Properties predicted by machine learning for materials that may not exist (not calculations).

| Crystal | Theory | Remark | Result |
|---|---|---|---|
| CoAsS(010) [Pca2_1]/AlAs(100) [F-43m] interface, coincidence cell 2 | ML-r2SCAN+rVV10 with HSE06 band edges | - | band offset VBM(CoAsS) − VBM(AlAs) -0.17 eV |
| Bi2O2S(021) [Pnnm]/Si(100) [Fd-3m] interface, coincidence cell 3 | ML-r2SCAN+rVV10 with HSE06 band edges | - | band offset VBM(Bi2O2S) − VBM(Si) -1.24 eV |
| F-43m AlSb(110) on P-3m1 MgI2(0001) | ML-r2SCAN+rVV10 with HSE06 band edges | - | band offset VBM(AlSb) − VBM(MgI2) 1.73 eV |
| P63mc CdS(0001)A on F-43m LiZnN(110), fit 3 | ML-r2SCAN+rVV10 with HSE06 band edges | - | band offset VBM(CdS) − VBM(LiZnN) -1.18 eV |
| AlTaO4(010) [Pbcn]/Si(110) [Fd-3m] interface, coincidence cell 3 | ML-r2SCAN+rVV10 with HSE06 band edges | - | band offset VBM(AlTaO4) − VBM(Si) -3.82 eV |
| GaN(11-20) [P6_3mc]/Al6Ge5(10-11) [R-3c] interface | ML-r2SCAN+rVV10 with HSE06 band edges | - | band offset VBM(GaN) − VBM(Al6Ge5) -1.91 eV |
| CaGeN2(110) [I-42d]/RuSb2(101) [Pnnm] interface | ML-r2SCAN+rVV10 with HSE06 band edges | - | band offset VBM(CaGeN2) − VBM(RuSb2) -1.40 eV |
| Cs2HgO2(101) [I4/mmm]/GaP(110) [F-43m] interface | ML-r2SCAN+rVV10 with HSE06 band edges | - | band offset VBM(Cs2HgO2) − VBM(GaP) 0.96 eV |
| ZrS3(001) [P2_1/m]/BN(110) [F-43m] interface | ML-r2SCAN+rVV10 with HSE06 band edges | - | band offset VBM(ZrS3) − VBM(BN) 1.06 eV |
| ZrO2(110) [Fm-3m]/SnO2(100) [P4_2/mnm] interface | ML-r2SCAN+rVV10 with HSE06 band edges | - | band offset VBM(ZrO2) − VBM(SnO2) 0.51 eV |
| SiO2(10-10) [P3_221]/La2Zr2O7(110) [Fd-3m] interface | ML-r2SCAN+rVV10 with HSE06 band edges | - | band offset VBM(SiO2) − VBM(La2Zr2O7) -1.47 eV |
| CaF2(111) [Fm-3m]/Li3NbO4(110) [I-43m] interface | ML-r2SCAN+rVV10 with HSE06 band edges | - | band offset VBM(CaF2) − VBM(Li3NbO4) -2.48 eV |
| RbPrSe2(0001) [R-3m]/La2O2Se(0001) [P-3m1] interface, coincidence cell 2 | ML-r2SCAN+rVV10 with HSE06 band edges | 4f levels left out | band offset VBM(RbPrSe2) − VBM(La2O2Se) 2.17 eV |
| CdS(110) [F-43m]/SiGe(110) [F-43m] interface | ML-r2SCAN+rVV10 with HSE06 band edges | - | band offset VBM(CdS) − VBM(SiGe) -1.89 eV |
| LiI(110) [Fm-3m]/BaSnO3(110) [Pm-3m] interface | ML-r2SCAN+rVV10 with HSE06 band edges | - | band offset VBM(LiI) − VBM(BaSnO3) 1.58 eV |
| R-3m Bi2Te3(0001) on Pmn21 Cu2CdGeS4(010) | ML-r2SCAN+rVV10 with HSE06 band edges | - | band offset VBM(Bi2Te3) − VBM(Cu2CdGeS4) 0.38 eV |